- 1L-HfS₂ on a Td-WTe₂ electrode: ML-r2SCAN+rVV10 with HSE06 band edges (remark: this method failed a lab check) n-type Schottky barrier 0.24 eV
- 1L-ZrSe₃ on a gold(111) electrode: ML-r2SCAN+rVV10 with HSE06 band edges (remark: this method failed a lab check) n-type Schottky barrier 0.34 eV